A fitted model's guesses for possibly hypothetical materials:

When a stack with a mixed oxide of niobium (50%) and tellurium (50%) between amorphous SiO<sub>2</sub> and amorphous HfO<sub>2</sub> is calculated with ML-r2SCAN meta-GGA (remark: a learned potential made the glass; this method failed a lab check; the HfO2 is largely crystalline), the ΔV<sub>T</sub> is -0.64 V.
When Ta<sub>H</sub> in AsHS<sub>2</sub> (space group Cc, no. 9) is calculated with ML-HSE06 hybrid DFT (remark: further charges may be stable), the charge-state transition level (+1/0) referenced to the VBM is 1.5 eV.
When glassy Hf<sub>0.76</sub>La<sub>0.19</sub>Al<sub>0.05</sub>O<sub>0.92</sub>N<sub>0.64</sub> is calculated with ML-r2SCAN meta-GGA (remark: a learned potential made the glass), the zero-frequency dielectric constant is 24.
We ran ML-r2SCAN meta-GGA on a (1 1 1)-oriented Nb<sub>5</sub>Ti<sub>8</sub>Ta<sub>4</sub>Ca<sub>5</sub> surface (space group P-1, no. 2) and found that its surface energy γ is 1.2 J m-2.
We ran ML-r²SCAN+rVV10 on Cmc2<sub>1</sub> Sr<sub>2</sub>Nb<sub>2</sub>O<sub>7</sub> (010) covered by Pnnm OsP<sub>2</sub> (101) (remark: this method failed a lab check) and found that its ideal work of separation is 0.9 J m-2.
When a (1 0 0)-oriented PbPt<sub>2</sub>Tb<sub>2</sub> surface (space group P4/mbm, no. 127) is calculated with ML-r2SCAN meta-GGA, the adsorption energy E<sub>ads</sub> of O at the r2SCAN level is -1.7 eV.
We ran ML-HSE06 hybrid DFT on AlGaScGdO<sub>6</sub> (space group P2<sub>1</sub>, no. 4) and found that its optical dielectric constant is 4.0.
When V<sub>N</sub><sup>×</sup> in GaFe<sub>2</sub>N<sub>3</sub> (space group Ibam, no. 72) (N-rich) is calculated with ML-r2SCAN meta-GGA, the formation enthalpy is 1.7 eV.